ML estimates for materials that may not exist (not calculations)

KSbTe2 [Fd-3m, cubic], potassium interstitial migration, ion charge: 1, path: the easiest by ML-HSE06 on a learned potential's paths => migration barrier 0.10 eV
Na2PtO2(011) [Immm] with an AgScSe2(10-10) [P-3m1] overlayer, lattice match 2 by ML-r²SCAN+rVV10 with HSE06 band edges => valence offset (film less substrate) -0.42 eV
Nb3La gate electrode on ZrO2 by ML-r2SCAN meta-GGA (remark: a learned potential made the glass) => unrelaxed work of separation 3.05 J/m²
TaRh3 on Si(110), with segregated Bi by ML-r2SCAN meta-GGA => interface energy -0.20 J/m²
PaZr4N6 [Cmcm, orthorhombic], (0 0 1) facet by ML-RPBE => adsorption energy of H by RPBE -0.61 eV
TlCoO2(TeO3) [P2_12_12_1, orthorhombic] by ML-r2SCAN meta-GGA => formation energy -1.01 eV per atom
Pt3Au5 [Cmmm, orthorhombic], (0 1 0) facet by ML-RPBE => work function 5.18 eV
Bi2Pt2O7 [Fd-3m], Bi and Pt on each other's sites, charge: 0 by ML-r2SCAN meta-GGA => energy to exchange two nearby atoms 2.57 eV
Bi(0001) in contact with polar orthorhombic hafnia-structured ZrO2(110) by ML-r²SCAN+rVV10 (remark: this method failed a lab check) => work of separation 0.52 J/m²
crystalline Ti3Hf gate electrode on HfSiO4 by ML-r2SCAN meta-GGA (remark: a learned potential made the glass; this method failed a lab check) => effective work function 3.89 eV
Ag6Zr2O7 [P2_1, monoclinic] by ML-r2SCAN meta-GGA => mean electron effective mass 0.76 electron masses
Ba3Rh2ScO8 [I4/mcm, tetragonal] by ML-HSE06 hybrid DFT => predicted band gap 0.00 eV
crystalline Hf3Ta on amorphous HfO2 with 7 O/nm² between them by ML-r2SCAN meta-GGA (remark: a learned potential made the glass; this method failed a lab check) => effective work function 3.56 eV
largely disordered Ru3Ir on amorphous HfO2 by ML-r2SCAN meta-GGA (remark: a learned potential made the glass) => unrelaxed work of separation 1.80 J/m²
K2HgPo [Fm-3m, cubic] by ML-HSE06 hybrid DFT => predicted band gap 2.02 eV
WSe2 [P6_3/mmc, hexagonal], tungsten-site manganese by ML-r²SCAN+rVV10 with HSE06 band edges (remark: further charges may be stable) => transition level above valence band (+1/0) 0.28 eV
SnHg2GeB6S13 [P-1, triclinic] by ML-r²SCAN+rVV10 => mean electron effective mass 0.92 electron masses
TiSi2(001) [Cmcm]/Rh2P(100) [Fm-3m] junction by ML-r²SCAN+rVV10 (remark: this method failed a lab check) => work of separation 4.95 J/m²
LiInS [P2/m, monoclinic] by ML-r²SCAN+rVV10 => formation energy -0.93 eV per atom
Sm3CO6Br [R-3m] by ML-HSE06 hybrid DFT (remark: 4f levels left out) => predicted band gap 5.46 eV
Cr3Nb2In3 [Immm, orthorhombic] by ML-r2SCAN meta-GGA => predicted band gap 0.00 eV
CaAu6Zn [P4/mmm] by ML-r2SCAN meta-GGA => predicted band gap 0.00 eV
TaN(110)–single-layer GaTe interface by ML-r²SCAN+rVV10 with HSE06 band edges (remark: this method failed a lab check) => electron barrier 0.66 eV
melt-quenched amorphous GeSbSe (atomic ratio Ge:Sb:Se = 29:16:55) by ML-r²SCAN+rVV10 (remark: a learned potential made the glass) => Young's modulus 22.8 GPa
CaTe(100) [Fm-3m]/VIr3(110) [Pm-3m] junction by ML-r²SCAN+rVV10 (remark: this method failed a lab check) => work of separation 2.05 J/m²
NbSb2(001) [C2/m]/Li2Te(111) [Fm-3m] junction by ML-r²SCAN+rVV10 (remark: this method failed a lab check) => work of separation 0.77 J/m²
Ba2InV3O11 [P21/c] by ML-r2SCAN meta-GGA => bulk modulus 65 GPa
K7Co7O16 [P-4] by ML-r²SCAN+U+rVV10 (remark: without LO-TO splitting) => highest zone-center phonon frequency 783 cm⁻¹
In0.1875Ga0.8125P/Si0.4375Ge0.5625 on Ge(110) by ML-HSE06+SOC (remark: this method failed a lab check) => electron barrier from the first layer into the second -0.31 eV
Pd5PbBi [I4/mmm, tetragonal] by ML-r2SCAN meta-GGA => resistivity at 300 K 14.9 μΩ cm
Cs6Rb2Na2CuBi4Au [Cm, monoclinic], (1 0 -1) facet by ML-r²SCAN+rVV10 => ionization potential 1.96 eV
Ir(111) on ZnO(10−10) (wurtzite structure) by ML-r²SCAN+rVV10 with HSE06 band edges => electron barrier 0.52 eV